Crystal & Space group & System & Theory & Remark & Ionization energy [eV] \\
\hline
BeCd2S3 & #36 & (100) face & ML-r2SCAN+rVV10 & - & 6.55 \\
Ni3SiO5 & #148 & (01-12) face & ML-r2SCAN+U+rVV10 & - & 5.89 \\
LaV3O9 & #11 & (10-2) face & ML-DFT-r2SCAN & - & 7.79 \\
ScGeBO5 & C2/c & (20-1) surface & ML-r2SCAN+rVV10 & - & 7.49 \\
AcScO3 & #187 & (0001) face & ML-r2SCAN+rVV10 & - & 4.91 \\
ordered NaI0.5Br2.5 & #5 & (11-1) face & ML-r2SCAN+rVV10 & - & 6.59 \\
m-MgB12C2 & - & (100) face & ML-DFT-r2SCAN & - & 4.26 \\
Ca2CO4 & #65 & (201) face & ML-DFT-r2SCAN & - & 5.19 \\
HfGeO3 & #62 & (001) face & ML-r2SCAN+rVV10 & - & 5.76 \\
Ge3CO4 & Cmcm & (100) surface & ML-DFT-r2SCAN & - & 6.17 \\
NdAgO2 & R-3m & (0001) surface & ML-DFT-r2SCAN & 4f levels left out & 4.56 \\
CaBiNiO2(SbO4) & #62 & (101) face & ML-DFT-r2SCAN & - & 5.04 \\
K2TiSe3 & #36 & (010) face & ML-r2SCAN+rVV10 & - & 4.26 \\
YOF & P4/nmm & (101) surface & ML-DFT-r2SCAN & - & 6.21 \\
KCo2S3 & #164 & (11-20) face & ML-r2SCAN+rVV10 & - & 4.33 \\
RbZnNpTe3 & #63 & (101) face & ML-r2SCAN+rVV10 & - & 4.33 \\